Estimates, from a fitted model

# room-temperature ML-estimated workfunction for Ho4Ge2Se3O7
value = '4.0 eV'
# room-temperature ML-estimated workfunction for Bi1.28Sb0.72Te1.85Se1.15
value = '4.9 eV'